Ca2InIrO6 (P21/c); ML-HSE06; estimated bandgap: 1.4 eV
Si₈H₁₅NO₂ (P1̄, triclinic); ML-HSE06; estimated bandgap: 4.5 eV
LiBiSi2O6 (C2/c); ML-HSE06; estimated bandgap: 5.1 eV
C₅F₂Sb₂O₆Lu (C2/c, monoclinic); ML-HSE06; estimated bandgap: 3.2 eV
PbSb₂Te₄ (R3̄m, rhombohedral); ML-HSE06; estimated bandgap: 0.6 eV
BaMoS₄ (I4₁/a, tetragonal); ML-HSE06; estimated bandgap: 1.8 eV
Cs4Na6TaMn3SBr22 (R3); ML-HSE06; estimated bandgap: 1.0 eV
KRb3Mg4Si4Te9Se3 (P-1); ML-HSE06; estimated bandgap: 2.9 eV
Sr₅YSe₄ (C2/m, monoclinic); ML-HSE06; estimated bandgap: 0.0 eV
ZnSi₂O₅ (P6/mmm, hexagonal); ML-HSE06; estimated bandgap: 5.3 eV
Ra3GdO (P1); ML-HSE06; estimated bandgap: 0.0 eV
In₂AlP₃ (Cc, monoclinic); ML-HSE06; estimated bandgap: 2.2 eV
Sn₉H₃Cl₃N₄O₅ (P1̄, triclinic); ML-HSE06; estimated bandgap: 2.6 eV
Sc₃CuO (Cmcm, orthorhombic); ML-HSE06; estimated bandgap: 0.0 eV
Ba₃MgTe₂S₃ (P2₁, monoclinic); ML-HSE06; estimated bandgap: 1.1 eV
CaRh2Sn4 (Pnma); ML-HSE06; estimated bandgap: 0.0 eV
Lu₂HfO₄S (R3̄m, rhombohedral); ML-HSE06; estimated bandgap: 4.0 eV
Sr3PdO6 (Cmmm); ML-HSE06; estimated bandgap: 0.3 eV
V₁₁GaSn₅ (I4/mcm, tetragonal); ML-HSE06; estimated bandgap: 0.0 eV
Ni₂CrSe₆ (P1̄, triclinic); ML-HSE06; estimated bandgap: 0.0 eV
Ba₄MgSi₂N₆ (P1̄, triclinic); ML-HSE06; estimated bandgap: 2.6 eV
C16H28Cl2F6P2Pd (P-1); ML-HSE06; estimated bandgap: 4.2 eV
Sr₂GaPaO₆ (Cm, monoclinic); ML-HSE06; estimated bandgap: 5.1 eV
AgClUBr₆ (P3̄1c, trigonal); ML-HSE06; estimated bandgap: 1.8 eV
Ca₈Ga₂Ag₆GePt₄ (P2₁/m, monoclinic); ML-HSE06; estimated bandgap: 0.0 eV
YbHoPo₄ (Imm2, orthorhombic); ML-HSE06 (remark: 4f levels left out); estimated bandgap: 0.0 eV
BeAl₂GeN₄ (I4̄, tetragonal); ML-HSE06; estimated bandgap: 4.7 eV
Tl₃Ce₂LaS₆ (C2/m, monoclinic); ML-HSE06; estimated bandgap: 2.8 eV
ScMoTlO6 (P42nm); ML-HSE06; estimated bandgap: 2.5 eV
La₂PtO₅ (C2/m, monoclinic); ML-DD-r2SCANH with spin-orbit coupling; estimated bandgap: 3.6 eV
Sr5P3O13 (I4/m); ML-HSEsol; estimated bandgap: 3.9 eV
Co₃Sn₃As₄ (C2/c, monoclinic); ML-HSE06; estimated bandgap: 0.0 eV